Estimated by a model fitted to DFT

We ran ML-predicted r2SCAN+rVV10 on tetragonal MgSiAs2 (001)/zinc-blende ZnTe (100) and found that its separation work is 1.29 J m⁻².
We ran ML-predicted r2SCAN+rVV10 on C2/m CuAl(11-2) on P-3m1 CaCd2Sb2(01-11) (remark: this method failed a lab check: work of separation) and found that its separation work is 1.28 J m⁻².
When P42/n Hf3Ge(110) on P4/nmm WO3(001) is calculated with ML-predicted r2SCAN+rVV10 (remark: this method failed a lab check: work of separation), the separation work is 3.47 J m⁻².
We ran ML-predicted r2SCAN+rVV10 on orthorhombic SrSn (001)/trigonal IrGe4 (10-10) and found that its separation work is 1.52 J m⁻².
We ran ML-predicted r2SCAN+rVV10 on orthorhombic LaYO3 (110)/columbite MgNb2O6 (100) and found that its separation work is 1.65 J m⁻².
We ran ML-predicted r2SCAN+rVV10 on Fm-3m NaCl(110) on P-3m1 Ho2O2Se(0001) and found that its separation work is 0.34 J m⁻².
When I4/mcm CoSn2(101) on R-3m RbTmO2(10-14) is calculated with ML-predicted r2SCAN+rVV10 (remark: this method failed a lab check: work of separation), the separation work is 0.57 J m⁻².
When monoclinic HfZrO4 (10-2) [ferroelectric hafnia (210)]/trigonal AlPO4 (10-10) is calculated with ML-predicted r2SCAN+rVV10, the separation work is 1.57 J m⁻².
We ran ML-predicted r2SCAN+rVV10 on L12 NbRh3 (110)/cubic ZnS (110) (remark: this method failed a lab check: work of separation) and found that its separation work is 2.61 J m⁻².
When L21 Co2FeAl (111)/rhombohedral PtTe (0001) is calculated with ML-predicted r2SCAN+rVV10, the separation work is 2.47 J m⁻².
When hexagonal Tb (10-10)/hexagonal Pr (0001) is calculated with ML-predicted r2SCAN+rVV10, the separation work is 2.24 J m⁻².
We ran ML-predicted r2SCAN+rVV10 on hexagonal Co (10-11)/trigonal SiO2 (01-11) (remark: this method failed a lab check: work of separation) and found that its separation work is 1.79 J m⁻².
We ran ML-predicted r2SCAN+rVV10 on fcc Th (100)/hexagonal Zr (0001) and found that its separation work is 2.65 J m⁻².
We ran ML-predicted r2SCAN+rVV10 on Pm-3m ScAl3(110) on Cmcm VB(001) and found that its separation work is 3.8 J m⁻².
We ran ML-predicted r2SCAN+rVV10 on cubic HoTl (110)/hexagonal FeSn (20-21) and found that its separation work is 2.05 J m⁻².
We ran ML-predicted r2SCAN+rVV10 on TiSi2 (010) (Cmcm)/orthorhombic Pd2B (010) and found that its separation work is 2.84 J m⁻².